Mn₂SiSe₂ in P2₁/m / ML-HSE06 / predicted energy band gap 0.47 eV
Cu2MgRh4S8 in R-3m / ML-HSE06 / predicted energy band gap 1.27 eV
ScAgS₂ in Fd-3m / an ML model of an optimally tuned hybrid with spin-orbit coupling / predicted energy band gap 2.26 eV
Cs3Tl3SnO8 in R-3m / ML-HSE06 / predicted energy band gap 2.19 eV
BaCsAs in P3 / ML-HSE06 / predicted energy band gap 1.29 eV
Zr₃MnCa₂O₉ in P-3 / ML-HSE06 / predicted energy band gap 4.44 eV
HMgZnAlS₄ in I-4 / ML-HSE06+D3 / predicted energy band gap 4.23 eV
Cs8C2Cl3Br3 in R-3m / ML-HSE06 / predicted energy band gap 3.59 eV
Bi₂PbNa₇B₁₅O₃₀ in R32 / ML-HSE06 / predicted energy band gap 4.72 eV
Ta₃Sc₃Zr₂Y₂N₁₀ in R3m / ML-HSE06 / predicted energy band gap 0.00 eV
SnBi2SbO7F in P21 / ML-HSE06 / predicted energy band gap 3.89 eV
LiHf2AgSn2S8 in P4/mmm / ML-HSE06 / predicted energy band gap 0.00 eV